These calculated values have been blurred a little, so none is exact.

Note on a HgI2/MoSSe van der Waals heterostructure: conduction band offset of HgI2 with respect to MoSSe with approximate r²SCAN+rVV10 with HSE06 band edges is about 0.0 eV.
Approximate r²SCAN+rVV10 with HSE06 band edges predicts the conduction band offset of Mo0.75W0.25Te2 with respect to MoS2 for a Mo0.75W0.25Te2/MoS2 van der Waals heterostructure to be 0.6 eV.
The value we adopt for the approximate r²SCAN+rVV10 with HSE06 band edges conduction band offset of ScOBr with respect to SnSe2 of a ScOBr/SnSe2 van der Waals heterostructure is 1.82 eV.
Based on approximate r²SCAN+rVV10 with HSE06 band edges, the conduction band offset of SiH with respect to WS2 for SiH on WS2 is estimated at about 0.76 eV.
The approximate r²SCAN+rVV10 with HSE06 band edges data give the conduction band offset of ZrS3 with respect to WS2 for a ZrS3/WS2 van der Waals heterostructure as about -0.99 eV.
When a PbI2/HfNI van der Waals heterostructure is treated with approximate r²SCAN+rVV10 with HSE06 band edges, the conduction band offset of PbI2 with respect to HfNI is about 0.0 eV.
In the case of a Bi2Te2Se/ZrS3 van der Waals heterostructure, the conduction band offset of Bi2Te2Se with respect to ZrS3 from approximate r²SCAN+rVV10 with HSE06 band edges is about -0.62 eV.
Within approximate r²SCAN+rVV10 with HSE06 band edges, the conduction band offset of CF with respect to MgAl2Se4 for a CF/MgAl2Se4 van der Waals heterostructure comes to -0.78 eV.
Approximate r²SCAN+rVV10 with HSE06 band edges puts the conduction band offset of Mo0.25W0.75S2 with respect to SnS for a Mo0.25W0.75S2/SnS van der Waals heterostructure at about -1.0 eV.
Turning to PtSeS on WSSe, the approximate r²SCAN+rVV10 with HSE06 band edges conduction band offset of PtSeS with respect to WSSe amounts to about -1.09 eV.
The table lists the approximate r²SCAN+rVV10 with HSE06 band edges conduction band offset of GaTe with respect to SnS2 for GaTe on SnS2 as 1.56 eV.
The approximate r²SCAN+rVV10 with HSE06 band edges result for the conduction band offset of GeBi2Te4 with respect to phosphorene of GeBi2Te4 on phosphorene is about -0.89 eV.
Our approximate r²SCAN+rVV10 with HSE06 band edges estimate of the conduction band offset of LaOCl with respect to MoSi2N4 for a LaOCl/MoSi2N4 van der Waals heterostructure is about 1.26 eV.
We consider In2Se3-tet on HfS3, for which the approximate r²SCAN+rVV10 with HSE06 band edges conduction band offset of In2Se3-tet with respect to HfS3 is about 0.46 eV.
Approximate r²SCAN+rVV10 with HSE06 band edges | a ZrS3/InSe van der Waals heterostructure | conduction band offset of ZrS3 with respect to InSe | -0.25 eV
System: WTeS on MoSSe; functional: approximate r²SCAN+rVV10 with HSE06 band edges; conduction band offset of WTeS with respect to MoSSe: about -0.74 eV.
For a PtSeTe/WTeS van der Waals heterostructure, the conduction band offset of PtSeTe with respect to WTeS expected from approximate r²SCAN+rVV10 with HSE06 band edges is about 0.64 eV.
